Machine-learning estimates (not calculations).

[ML-DFT (r2SCAN)] monoclinic Sr2Gd2Si4S13 (C2/c) (remark: without LO-TO splitting): highest zone-center phonon frequency = 614 cm⁻¹
[ML-r2SCAN+U] orthorhombic Ca6Mn5O16 (Cmce) (remark: without LO-TO splitting): highest zone-center phonon frequency = 801 cm⁻¹
[ML-DFT (r2SCAN)] monoclinic Zr6Si2O15 (Cm) (remark: without LO-TO splitting): highest zone-center phonon frequency = 945 cm⁻¹
[ML-DFT (r2SCAN)] triclinic Nb3CoAl2C (P1) (remark: without LO-TO splitting): highest zone-center phonon frequency = 666 cm⁻¹